Machine-learning estimates for materials that may not exist (not first-principles results):

## Ba3Zr36AgRu8 (space group P6/mmm, no. 191)
ML-r²SCAN results
intraband plasma frequency: 1.98 eV

## MnO2 (space group P3_121, no. 152)
ML-B3LYP results
static dielectric constant ε_0: 9.8

## Ta2Fe6Ru16NiAl6Si (space group Fm-3m)
ML-r²SCAN results
compression modulus: 248 GPa

## Ti29Al7VSnW35 (space group Cm, no. 8)
ML-r²SCAN results
shear modulus μ: 76 GPa

## Rb2ScSi4O10F (space group P21/m)
ML-r²SCAN results
effective hole mass: 7.5 m₀

## crystalline IrAu on amorphous ZrO2
ML-r²SCAN results
remark: a learned potential made the glass; this method failed a lab check
effective work function: 5.03 eV

## Ba8Mg4Si3S6 (space group R-3m, no. 166)
ML-r²SCAN results
estimated bandgap energy: 0.30 eV

## a-In0.51Zn0.35Ge0.07W0.07O1.47
ML-r²SCAN results
remark: a learned potential made the glass
static relative permittivity: 15.5

## Li2Ca4Hf3Sn2Te13 (space group P-1, no. 2), point defect Nb_Hf
ML-r2SCAN with HSE06 band edges results
remark: further charges may be stable
acceptor ionization energy (0/-1): 0.71 eV

## Al2TeO6 (space group Pnma, no. 62)
ML-r²SCAN results
remark: without LO-TO splitting
maximum zone-center phonon frequency (no LO-TO splitting): 861 cm^-1

## a-Al0.62Si0.2Sr0.18O1.51
ML-r²SCAN results
remark: a learned potential made the glass
formation energy: -3.15 eV/atom

## Cu6GeWS8 (space group P63mc)
ML-r²SCAN results
remark: without LO-TO splitting
maximum zone-center phonon frequency (no LO-TO splitting): 449 cm^-1